# Approximate values from a learned model for possibly hypothetical materials

ML-r²SCAN run on Sr3HfO5 in No. 129 finished: total infrared absorption intensity = 6466 km/mol
ML-r²SCAN run on LiY8Zr6RuO27 in No. 2 finished: total infrared absorption intensity = 40529 km/mol
ML-r2SCAN+rVV10 and r2SCAN run on Ba3Mg3Se2C2 in No. 194 finished: total infrared absorption intensity = 6958 km/mol
ML-r2SCAN+rVV10 and r2SCAN run on LiCuGa2Te2Se2 in No. 2 finished: total infrared absorption intensity = 1522 km/mol
ML-r2SCAN and HSE06 run on NiCrMgF6 in No. 163 finished: total infrared absorption intensity = 2539 km/mol
ML-r2SCAN+U and HSE06 run on SrCr2O6 in No. 38 finished: total infrared absorption intensity = 5991 km/mol
ML-r2SCAN+U and HSE06 run on ZnLaMnSnO6 in P1 finished: total infrared absorption intensity = 8195 km/mol
ML-r²SCAN run on RbDyW2S8 in No. 13 finished: total infrared absorption intensity = 2244 km/mol
ML-r²SCAN run on NaMgIO6 in No. 149 finished: total infrared absorption intensity = 4040 km/mol
ML-r2SCAN+rVV10 and r2SCAN run on TcTe6W5Se6 in No. 156 finished: total infrared absorption intensity = 532 km/mol
ML-r2SCAN+rVV10 and r2SCAN run on Cs2Te3 in Cmc21 finished: total infrared absorption intensity = 355 km/mol
ML-r²SCAN run on Sr4OF6 in P212121 finished: total infrared absorption intensity = 2754 km/mol